Machine-learning estimates, not calculations

crystal & functional & remark & work of separation [J m⁻²] \\
\hline
tetragonal Zr5Te4 (110)/cubic Fe (110) interface & surrogate r2SCAN+rVV10 & - & 2.1 \\
P63/mmc AuSn(0001) on Cmcm ZrSi2(021) & surrogate r2SCAN+rVV10 & - & 2.2 \\
Ce (001) in contact with TiN (110) & surrogate r2SCAN+rVV10 & this method has passed no lab check, and failed one on pairs that react & 3.4 \\
Mo (110) in contact with B-terminated AlB2 (0001) & surrogate r2SCAN+rVV10 & this method has passed no lab check, and failed one on pairs that react & 5 \\
I-42d CuAlS2(110) on F-43m YPtSb(110) & surrogate r2SCAN+rVV10 & - & 1.1 \\
tetragonal NbPd3 (101)/cubic Cu (111) interface & surrogate r2SCAN+rVV10 & - & 3.6 \\
tetragonal TiAlN2 (001) [rock salt (100)]/cubic Ti3AlC (111) interface & surrogate r2SCAN+rVV10 & - & 3 \\
I41/amd ScPO4(110) on I41/amd YPO4(110) & surrogate r2SCAN+rVV10 & - & 1.2 \\
cubic Ir (111)/cubic LaZn (100) interface & surrogate r2SCAN+rVV10 & - & 4.1 \\
orthorhombic BiInO3 (100)/orthorhombic SrZrO3 (001) interface & surrogate r2SCAN+rVV10 & - & 2.6 \\
cubic Nb3Sn (100)/rhombohedral InF3 (10-14) interface & surrogate r2SCAN+rVV10 & this method failed a lab check: work of separation & 2.6 \\
tetragonal Bi2MgO6 (100)/hexagonal CdS (10-10) interface & surrogate r2SCAN+rVV10 & - & 1.2 \\
rhombohedral InF3 (0001)/rhombohedral InSe (0001) interface & surrogate r2SCAN+rVV10 & - & 0.3 \\
4H SiC (10-10)/tetragonal Ba2HfS4 (001) interface & surrogate r2SCAN+rVV10 & - & 1.1 \\
cubic K2S (111)/orthorhombic RuAs2 (010) interface & surrogate r2SCAN+rVV10 & - & 0.3 \\
cubic ThTe (110)/tetragonal CaO2 (001) interface & surrogate r2SCAN+rVV10 & this method failed a lab check: work of separation & 5.8 \\
tetragonal Gd2BiO2 (101)/hexagonal YGa2 (10-11) interface & surrogate r2SCAN+rVV10 & - & 1.4 \\
Y (0001) in contact with V-terminated VB2 (0001) & surrogate r2SCAN+rVV10 & this method has passed no lab check, and failed one on pairs that react & 3.3 \\
cubic Th (100)/orthorhombic Pt2Ge3 (100) interface & surrogate r2SCAN+rVV10 & - & 3.6 \\
orthorhombic NaAlF4 (010)/orthorhombic GdAlO3 (001) interface & surrogate r2SCAN+rVV10 & - & 1.1 \\
tetragonal Ba2Nb5O9 (001)/cubic LaPd3 (111) interface & surrogate r2SCAN+rVV10 & - & 1.5 \\
trigonal Sc2C (01-11)/tetragonal Ga2Te5 (101) interface & surrogate r2SCAN+rVV10 & this method failed a lab check: work of separation & 1.9 \\
trigonal HfS2 (0001)/monoclinic ZrS3 (001) interface & surrogate r2SCAN+rVV10 & - & 0.3 \\
orthorhombic HfSi2 (010)/monoclinic Hf2Te (100) interface & surrogate r2SCAN+rVV10 & - & 2.6 \\
cubic RuAl (100)/hexagonal BN (0001) interface & surrogate r2SCAN+rVV10 & this method failed a lab check: work of separation & 1.5 \\
cubic MgPd (100)/orthorhombic CaPtO3 (011) interface & surrogate r2SCAN+rVV10 & this method failed a lab check: work of separation & 3.8 \\
hexagonal NbN (10-11)/tetragonal PdHg (110) interface & surrogate r2SCAN+rVV10 & - & 2.9 \\
tetragonal NbP (101)/tetragonal FePt (001) interface & surrogate r2SCAN+rVV10 & - & 4.2 \\
hexagonal Re (0001)/monoclinic BiSe2 (100) interface & surrogate r2SCAN+rVV10 & this method failed a lab check: work of separation & 2.7 \\
Fm-3m KBr(100) on Pnma TlF3(010) & surrogate r2SCAN+rVV10 & - & 0.5 \\
Ga (010) in contact with Ta2O5 (111) & surrogate r2SCAN+rVV10 & this method failed a lab check: a work of adhesion's change between two substrates & 0.9 \\
I4/mcm Ni2B(110) on P-3m1 La2O2S(0001) & surrogate r2SCAN+rVV10 & this method failed a lab check: work of separation & 2 \\